formula  space group  case  method  ionization potential [eV]
Si6Sn7O26  C2/c  (100) surface  ML-r2SCAN meta-GGA  7.88
Ga24TiSi5O48  Pmma  (100)-oriented surface  ML-r2SCAN meta-GGA  7.25
In6WO12  R-3  (14-50)-oriented surface  ML-r2SCAN meta-GGA  6.65
CsCuAl2Se4  Ima2  (010) surface  ML-r²SCAN+rVV10  3.80
Ti2GeWN6  Pna2_1  (121)-oriented surface  ML-r2SCAN meta-GGA  5.96
RbCs2P  Fm-3m  (110)-oriented surface  ML-r2SCAN meta-GGA  1.69
Mg2Ru3O8  C2/m  (111)-oriented surface  ML-r2SCAN meta-GGA  5.34
HgAl2GeAs4  I-42m  (102)-oriented surface  ML-r²SCAN+rVV10  5.34